All results below come from a machine-learned surrogate that estimates what the named method would give; none is a calculation or measurement. Some random noise has been added.

ML-predicted HSE | the dopant-decorated vacancy Se4V in Ge after capturing an extra sulfur atom between lattice sites | interstitial binding energy (relative to the existing neutral cluster and a distant neutral interstitial, positive if bound) | 1.16 eV
For the fluorine interstitial located at the SiGe (110)/NbSi2 boundary (remark: an idealized interface), the interface segregation energy (referenced to the dopant inside the semiconductor, negative if the best interface site attracts it) expected from ML-predicted r²SCAN is -1.1 eV.
ML-predicted r²SCAN puts the interface segregation energy (referenced to the dopant inside the semiconductor, negative if the best interface site attracts it) for an interface between Re and Ge (110) containing the Cr_i defect (remark: an idealized interface) at -3.1 eV.
We consider V2C (111) (ζ-Fe2N type) covered first with 9.0e14 nitrogen atoms per square centimetre and then with Cu (001) (remark: not checked against measurements), for which the ML-predicted r²SCAN relaxed interfacial work of separation is 1.0 J/m^2.
System: an extra titanium atom between lattice sites added to the vacancy-dopant cluster Si2V in Ge (remark: all defects neutral); functional: ML-predicted HSE; interstitial-to-cluster binding energy: 3.6 eV.
The interface segregation energy (lowest-energy interface site minus semiconductor bulk site) for sulfur substituting for Si placed at the Rh2Ge-on-SiGe (100) interface (remark: an idealized interface), according to ML-predicted r²SCAN, is -2.06 eV.
The table lists the ML-predicted r²SCAN separation energy per unit area (after relaxation, impurity kept on the side that minimizes the energy) for Ni (001)/SrF2 (111) (fluorite type) with a sheet density of 1.3e15 sulfur atoms per cm² between film and substrate (remark: not checked against measurements) as about 0.1 J/m^2.
When the rhenium–rhenium complex (ReSi–ReSi) in diamond cubic elemental silicon (Fd-3m, cubic) is treated with ML-predicted HSE, the Eb for neutral pair from neutral constituents (positive = bound) is 1.56 eV.
The predicted interfacial work of separation (both surfaces relaxed, impurity retained by the one that binds it more strongly) for the interface between Cu (001) and MgB2 (10-11) (aluminium diboride type) containing an amount of zirconium equivalent to 0.85 ML (remark: this method has passed no lab check, and failed one on pairs that react), using ML-predicted r²SCAN+rVV10, is about 2.9 J/m^2.
For sulfur at a site normally held by Ge where a-SiO2 meets Ge (100) (remark: an idealized interface; a learned potential made the glass), we find the ML-predicted r²SCAN solute segregation energy (energy with the dopant at its preferred interface site less that with it in the semiconductor) to be -1.1 eV.
In this work, the relaxed work of adhesion for MoN (10-10) (δ-MoN type) coated with Ru (0001), with a sheet density of 1.1e15 carbon atoms per cm² at the boundary (remark: this method has passed no lab check, and failed one on pairs that react) at the ML-predicted r²SCAN+rVV10 level is 3.13 J/m^2.
Density functional theory with ML-predicted HSE puts the association energy for neutral defects (isolated defects minus complex) for the complex formed by boron replacing silicon and iron replacing silicon in zirconium silicate (I41/amd) at about 1.53 eV.
When a film of TiN (001) on Ta2C (01-12) (anti-CdI2 type) with 5.9e14 atoms/cm² of silicon at the interface (remark: not checked against measurements) is treated with ML-predicted r²SCAN, the relaxed work of separation is 0.7 J/m^2.
According to ML-predicted HSE, the E_b (isolated defects minus complex) for neutral pair from neutral constituents for Sc_B-Crᵢ in cubic boron arsenide equals about 2.16 eV.
With exchange and correlation described by ML-predicted r²SCAN, the segregation energy (dopant energy at the best interface site minus that inside the semiconductor) for the ScPt3/Si (111) heterointerface hosting one copper atom in an interstitial position (remark: an idealized interface) is about -1.57 eV.
What does ML-predicted HSE give for the binding energy of the complex (neutral defects, positive if bound) of the F-B pair (F_i–B_Ge) in Ge (germanium)? 0.6 eV.
What does ML-predicted HSE give for the stepwise interstitial binding energy of the Cr_i defect held at a single Te4V defect in α-Ge (remark: all defects neutral)? 1.0 eV.
